Approximate values from a learned model (not simulated directly).

compound & functional & remark & electron barrier from the first layer into the second [eV] \\
\hline
AlAs/In0.1875Al0.8125As on GaAs(001) & ML-HSE06 + SOC & this method failed a lab check & 0.05 \\
In$_{x}$Ga$_{1-x}$As (x = 0.875)–In$_{0.1875}$Al$_{0.5}$Ga$_{0.3125}$P$_{0.1875}$Sb$_{0.8125}$ heterointerface on InAs(110) & ML-HSE06 + SOC & this method failed a lab check & 1.26 \\
Cd$_{x}$Mg$_{1-x}$Se (x = 0.8125)–In$_{0.4375}$Al$_{0.5625}$As$_{0.75}$Sb$_{0.25}$ heterointerface on In$_{0.75}$Al$_{0.25}$As(001) & ML-HSE06 + SOC & this method failed a lab check & 0.50 \\
InP/AlAs on GaAs(001) & ML-HSE06 + SOC & this method failed a lab check & 0.30 \\
Ge–In$_{0.125}$Al$_{0.25}$Ga$_{0.625}$As heterointerface on Si$_{0.25}$Ge$_{0.75}$(001) & ML-HSE06 + SOC & this method failed a lab check & 0.04 \\
GaAs/In0.125Al0.1875Ga0.6875P on GaAs(110) & ML-HSE06 + SOC & this method failed a lab check & 0.21 \\
In$_{x}$Ga$_{1-x}$As (x = 0.75)–AlP heterointerface on In$_{0.5}$Al$_{0.5}$As(001) & ML-HSE06 + SOC & this method failed a lab check & 0.38 \\
Al$_{0.875}$Ga$_{0.125}$As$_{0.375}$Sb$_{0.625}$–In$_{0.25}$Al$_{0.75}$As$_{0.875}$Sb$_{0.125}$ heterointerface on GaAs(001) & ML-HSE06 + SOC & this method failed a lab check & 0.06 \\
Al$_{0.9375}$Ga$_{0.0625}$P$_{0.75}$Sb$_{0.25}$–Al$_{x}$Ga$_{1-x}$As (x = 0.3125) heterointerface on GaAs(001) & ML-HSE06 + SOC & this method failed a lab check & 0.36 \\
InAs$_{1-x}$P$_{x}$ (x = 0.0625)–AlAs$_{1-x}$Sb$_{x}$ (x = 0.625) heterointerface on GaAs(001) & ML-HSE06 + SOC & this method failed a lab check & 0.63 \\
Ge–Si$_{1-x}$Ge$_{x}$ (x = 0.0625) heterointerface on GaAs(001) & ML-HSE06 + SOC & this method failed a lab check & -0.66 \\
InAs$_{1-x}$Sb$_{x}$ (x = 0.1875)–In$_{0.375}$Al$_{0.625}$As$_{0.375}$Sb$_{0.625}$ heterointerface on GaSb(001) & ML-HSE06 + SOC & this method failed a lab check & 1.07 \\